Values estimated by a neural network for real and hypothetical materials (not calculations).

| formula | space group | system | functional | remark | result |
|---|---|---|---|---|---|
| TiNi$_3$ on Si(001), with La segregated at the interface | - | - | ML-r2SCAN with HSE06 band edges | this method failed a lab check | Schottky barrier to the conduction band 0.35 eV |
| K2GeSe4 | P21/c | K migration by the interstitial mechanism, charge: 3, path: the easiest | ML-r2SCAN on a learned potential's paths | - | diffusion barrier 0.24 eV |
| SnO$_2$ (tin(IV) oxide) | Cccm, orthorhombic | (110) surface | ML-r²SCAN | - | VBM depth below vacuum 7.82 eV |
| CsAg$_3$ | I4/mmm, tetragonal | - | ML-r²SCAN | - | Drude plasma frequency calculated with r2SCAN 4.34 eV |